Estimated by a model fitted to DFT

ML-estimated DFT-r2SCAN run on SiC (F-43m), vanadium migration by the interstitial mechanism, 3C, charge +2 finished: migration barrier = 2.71 eV
ML-estimated DFT-r2SCAN run on ZrSiO4 (I41/amd), N migration by the interstitial mechanism, zircon-type, charge -1 finished: migration barrier = 1.27 eV
ML-DFT-r2SCAN run on Sc2O3 (Ia-3), Hf migration by the interstitial mechanism, bixbyite, charge 0 finished: migration barrier = 1.97 eV
ML-DFT-r2SCAN run on rhombohedral YOF, sodium–vacancy pair moving on the yttrium sublattice, -5 charge state finished: migration barrier = 2.65 eV
surrogate DFT-r2SCAN run on ZrO2 (P21/c), vanadium migration by the interstitial mechanism, monoclinic, charge +5 finished: migration barrier = 2.04 eV
estimated DFT-r2SCAN run on GaSb, migration of the selenium interstitial, -2 charge state finished: migration barrier = 1.14 eV
ML-estimated DFT-r2SCAN run on ZnO, migration of the iron interstitial, +3 charge state finished: migration barrier = 0.9 eV
estimated DFT-r2SCAN run on Y3Al5O12 (Ia-3d), C migration by the interstitial mechanism, garnet, charge +4 finished: migration barrier = 1.44 eV
ML-predicted DFT-r2SCAN run on diamond-cubic C, migration of the zinc interstitial, +2 charge state finished: migration barrier = 1.51 eV
estimated DFT-r2SCAN run on ZnSe, rhenium–vacancy pair moving on the zinc sublattice, -2 charge state finished: migration barrier = 1.68 eV
ML-DFT-r2SCAN run on orthorhombic YF3, migration of the germanium interstitial, -2 charge state finished: migration barrier = 0.92 eV
ML-DFT-r2SCAN run on wurtzite BeO, migration of the rhenium interstitial, +1 charge state finished: migration barrier = 2.11 eV
ML-DFT-r2SCAN run on GaP (F-43m), Co migration by the interstitial mechanism, zinc-blende, charge 0 finished: migration barrier = 0.46 eV
ML-predicted DFT-r2SCAN run on bulk 2H-WSe2, migration of the platinum interstitial, +1 charge state finished: migration barrier = 1.03 eV
surrogate DFT-r2SCAN run on zinc-blende ZnS, fluorine–vacancy pair moving on the sulfur sublattice, +3 charge state finished: migration barrier = 1.6 eV
surrogate DFT-r2SCAN run on CdTe, migration of the tantalum interstitial, +2 charge state finished: migration barrier = 1.18 eV